Task: estimate the ML-r2SCAN+rVV10 result for Sn2Te3Mg6 [P2/m].
Answer: slope of E_g versus pressure -6 meV/GPa

Q: What does ML-r2SCAN+rVV10 give for SrB2S4 [Cccm]?
A: The slope of E_g versus pressure is -45 meV/GPa.

Q: What does ML-r2SCAN+rVV10 give for KLaGeS4 [P21]?
A: The slope of E_g versus pressure is -93 meV/GPa.

Q: What does ML-r2SCAN+U give for MgCu8NiO10 [C2/m]?
A: The slope of E_g versus pressure is 0 meV/GPa.

Task: estimate the ML-DFT (r2SCAN) result for Ac2LiSbO6 [R-3].
Answer: slope of E_g versus pressure 69 meV/GPa

Task: estimate the ML-DFT (r2SCAN) result for Sr2O(SO4) [C2/m].
Answer: slope of E_g versus pressure -6 meV/GPa

Task: estimate the ML-DFT (r2SCAN) result for Pr2Mn3Sb4Se12 [P-1] (remark: 4f levels left out).
Answer: slope of E_g versus pressure -70 meV/GPa

Task: estimate the ML-r2SCAN+rVV10 result for C21H48N3NaZn [P1].
Answer: slope of E_g versus pressure 169 meV/GPa

Task: estimate the ML-DFT (r2SCAN) result for La6WO12 [R-3].
Answer: slope of E_g versus pressure -12 meV/GPa

Task: estimate the ML-r2SCAN+rVV10 result for SnPbOF6 [Fmmm].
Answer: slope of E_g versus pressure 27 meV/GPa

Task: estimate the ML-DFT (r2SCAN) result for SnIrSe [P21/c].
Answer: slope of E_g versus pressure 8 meV/GPa

Q: What does ML-r2SCAN+rVV10 give for RbGdTe2 [R-3m]?
A: The slope of E_g versus pressure is -70 meV/GPa.

Q: What does ML-DFT (r2SCAN) give for Ca3Co(CS)3 [P-1]?
A: The slope of E_g versus pressure is -22 meV/GPa.

Q: What does ML-r2SCAN+rVV10 give for C11H10N2O [Cc]?
A: The slope of E_g versus pressure is -98 meV/GPa.

Task: estimate the ML-r2SCAN+rVV10 result for Se18H30O2 [P-1].
Answer: slope of E_g versus pressure -64 meV/GPa

Task: estimate the ML-DFT (r2SCAN) result for Bi2Te2O9 [Pbcn].
Answer: slope of E_g versus pressure 42 meV/GPa

Q: What does ML-DFT (r2SCAN) give for La3GaCrS7 [P63]?
A: The slope of E_g versus pressure is -8 meV/GPa.

Task: estimate the ML-DFT (r2SCAN) result for Zr2Pd2ZnGe [I-42d].
Answer: slope of E_g versus pressure 4 meV/GPa

Task: estimate the ML-r2SCAN+rVV10 result for Li2CdGeTe4 [I-42m].
Answer: slope of E_g versus pressure -20 meV/GPa

Q: What does ML-r2SCAN+rVV10 give for CrSeBr [Pmmn]?
A: The slope of E_g versus pressure is -35 meV/GPa.

Q: What does ML-DFT (r2SCAN) give for Zn4TaAlO8 [C2/m]?
A: The slope of E_g versus pressure is 15 meV/GPa.

Task: estimate the ML-r2SCAN+rVV10 result for C17H17NO4Fe [P-1].
Answer: slope of E_g versus pressure -6 meV/GPa

Q: What does ML-DFT (r2SCAN) give for Na2In2Te3 [C2/m]?
A: The slope of E_g versus pressure is 57 meV/GPa.

Q: What does ML-r2SCAN+U give for MgAlCrGaF6 [C2]?
A: The slope of E_g versus pressure is -28 meV/GPa.

Q: What does ML-r2SCAN+rVV10 give for C12H16NiO2La8 [P-1]?
A: The slope of E_g versus pressure is -18 meV/GPa.

Task: estimate the ML-r2SCAN+rVV10 result for MgZnCd3Te9 [P-4m2].
Answer: slope of E_g versus pressure 5 meV/GPa

Q: What does ML-r2SCAN+rVV10 give for Sb8H4F6 [C2/c]?
A: The slope of E_g versus pressure is -137 meV/GPa.

Task: estimate the ML-DFT (r2SCAN) result for KNb(PO4)2 [C2/m].
Answer: slope of E_g versus pressure 22 meV/GPa

Q: What does ML-r2SCAN+rVV10 give for Sr2Hf3Se8 [C2/m]?
A: The slope of E_g versus pressure is -42 meV/GPa.

Task: estimate the ML-DFT (r2SCAN) result for Rb2Ni3Te4 [Fmmm].
Answer: slope of E_g versus pressure -42 meV/GPa

Task: estimate the ML-DFT (r2SCAN) result for SrCa2CrN4 [Pmn21].
Answer: slope of E_g versus pressure 20 meV/GPa

Q: What does ML-r2SCAN+rVV10 give for Ca2ZrS4 [I4/mmm]?
A: The slope of E_g versus pressure is -40 meV/GPa.